# Machine-learning estimates for materials that may not exist

Calculations on a Pt3In contact on Ge(100) with ML-r2SCAN with HSE06 band edges (remark: this method failed a lab check) yield an n-type Schottky barrier height of 0.7 eV.
With ML-r2SCAN+rVV10, we obtain for the (Cd_Ba + Ba_Cd) defect complex in BaCdTe2 (P-4m2) (charge: 0) an energy required to interchange two atoms on nearby lattice sites of 1.4 eV.
Calculations on In(101) on top of anti-rutile-type Ti2N(110) with ML-r2SCAN+rVV10 (remark: this method failed a lab check) yield a work of separation of 2.6 J/m^2.
With ML-r²SCAN, we obtain for AuMn/ZrO2 (remark: a learned potential made the glass) a rigid work of separation of 0.9 J/m^2.
Calculations on the (Pd_Rh + Rh_Pd) defect complex in NiPdRh2Sc4 (R-3m) (charge: 0) with ML-r²SCAN yield an energy required to interchange two atoms on nearby lattice sites of -0.1 eV.
With ML-RPBE, we obtain for a (031) slab of Co2Ga9Sc3 (Immm) a ΔE_Cl (RPBE) of -1.6 eV.
Calculations on LaO8Y7 (Pmmn) with ML-r2SCAN+U yield an average linear thermal expansivity at T = 300 K of 9 ppm/°C.
With ML-r2SCAN+rVV10, we obtain for Cr(110) on top of W5Si3-type Mo5Si3(101) (remark: this method failed a lab check) a work of separation of 4.3 J/m^2.
Calculations on Dy2Si2O7 on a GaN substrate with ML-r2SCAN with hybrid band edges (remark: a learned potential made the glass; this method failed a lab check; 4f levels left out) yield an electron injection barrier of 2.8 eV.
Calculations on the Ir(111)/BaSb2O6(10-11) interface with ML-r2SCAN+rVV10 (remark: this method failed a lab check) yield a work of separation of 1.5 J/m^2.
With ML-r2SCAN+rVV10, we obtain for As2BeO6 (C2/c) an electron effective mass m* of 0.6 m_e.
Calculations on the (In_Zr + Zr_In) defect complex in Gd2InZr (Fm-3m) (charge: 0) with ML-r²SCAN yield an energy required to interchange two atoms on nearby lattice sites of 0.5 eV.
With ML-DD-RSH-CAM, we obtain for O vacancy in MgSiO3 (Fmmm) (remark: further charges may be stable) a charge-state transition level (0/+) referenced to the VBM of 5.0 eV.
Calculations on a neutral missing sulfur atom in HgMg2S3 (Cc) (S-rich conditions) with ML-HSE06 yield a formation energy of 2.5 eV.
With ML-r²SCAN, we obtain for C3Nb2Y4Zn3 (C2/c) a plasma frequency of 2.0 eV.
Calculations on Pm-3m Sr3SnO(100) on Fm-3m HgF2(111) with ML-r2SCAN+rVV10 with HSE06 band edges (remark: this method failed a lab check) yield an n-type Schottky barrier height of -0.2 eV.
With ML-r²SCAN, we obtain for an YIr contact on β-Ga2O3(-201) a specific interface energy γi of -2.3 J/m^2.
Calculations on DyLiMo2O8 (P2/c) (temperature: 300 K) with ML-r²SCAN yield a kL (no isotope scattering) of 1.5 W/mK.
With ML-RPBE, we obtain for the (100) surface of MgBeO3 (C2/m) a ΔE_Cl (RPBE) of 1.0 eV.
Calculations on the FeAl3Si2(001)/monoclinic BiVO4(110) interface with ML-r2SCAN+rVV10 (remark: this method failed a lab check) yield a work of separation of 2.3 J/m^2.
With ML-r²SCAN, we obtain for a neutral missing palladium atom in O2PdSn (R-3m) (Pd-rich conditions) a formation energy of 0.7 eV.
Calculations on a solid solution of bismuth in copper at a temperature of 400 K with ML-r²SCAN yield a Gibbs free energy of grain boundary segregation of -1.0 eV.
With ML-r²SCAN, we obtain for I5IrSn (P2_1) an electron effective mass m* of 1.3 m_e.
With ML-r2SCAN+rVV10, we obtain for amorphous Al37Ti32Si31 oxide (remark: a learned potential made the glass) a mass density of 3.0 g/cm³.
Calculations on Cd14GeTe16 (P-42m) with ML-HSE06 yield an estimated electronic band gap of 1.0 eV.
With ML-PBE0, we obtain for P on Si's site in Si2N2O (Cmc21) (remark: further charges may be stable) a charge-state transition level (-/0) referenced to the VBM of 5.4 eV.
With ML-r2SCAN, quasi-harmonic to first order, we obtain for Al5ReNi4PtAu7 (Pm) an αV/3 at 300 K (r2SCAN) of 13 ppm/°C.
With ML-r2SCAN+rVV10, we obtain for Cs5N2 (C2/c) a plasma frequency of 1.0 eV.
With ML-r2SCAN+rVV10, we obtain for a (10-10) slab of K2P7Pt9Zr3 (P-6) a surface energy γ of 1.1 J/m^2.
Calculations on 1L MoTe2 contacted by CoSi2(110) with ML-r2SCAN+rVV10 with HSE06 band edges (remark: this method failed a lab check) yield an n-type Schottky barrier height of 0.6 eV.
Calculations on amorphous K72N28 with ML-r²SCAN (remark: a learned potential made the glass) yield an energy of formation ΔEf of -0.4 eV atom⁻¹.
With ML-r2SCAN+rVV10, we obtain for RbCdCl3 (Pnma) an electron effective mass m* of 0.5 m_e.